ZnS/AlAs0.5625P0.4375 on GaAs0.1875P0.8125(001) by ML-HSE06 + SOC (remark: this method failed a lab check) → CBM of AlAs₀.₅₆₂₅P₀.₄₃₇₅ relative to ZnS -0.33 eV
K₂LiSbCl₆ (No. 148) by ML-r²SCAN+rVV10 → estimated electronic band gap 3.35 eV
Hf₅Ti₅Si₄C₆ (No. 6) by ML-r2SCAN → estimated electronic band gap 0.00 eV
Rh (111)/β-gallia-structured Ga₂O₃ (010) by ML-r²SCAN+rVV10 (remark: this method failed a lab check) → separation work 2.15 J/m2
Mg5BeZnS7 (Cmc21), temperature: 300 by ML-r2SCAN → κL (avg., isotopically pure, 300 K, r2SCAN-BTE) 11.8 W m-1 K-1
ScPt deposited on ZnSe (110) by ML-r²SCAN with HSE06 band edges (remark: this method failed a lab check) → Schottky barrier Φn 0.65 eV
intermetallic TiFe₃Co₄ (No. 47), (001) surface plane by ML-r2SCAN → workfunction 4.61 eV
CsHTe (No. 38) by ML-r²SCAN+rVV10 → effective mass (holes) 1.03 m0
cadmium lead selenide Cd₂PbSe₄ (No. 82), Se_Cd by ML-DD-RSH-CAM (remark: further charges may be stable) → acceptor ionization energy (0/-1) 1.31 eV
ML MoSSe (S side down) supported on TaN (100) by ML-r²SCAN+rVV10 with HSE06 band edges (remark: this method failed a lab check) → Schottky barrier Φn 0.42 eV
rubidium cerium oxide Rb₂CeO₃ (No. 12) by ML-r2SCAN → effective mass (holes) 4.7 m0
AgCu2Be3 (P-3m1) by ML-r²SCAN+rVV10 → estimated electronic band gap 0.00 eV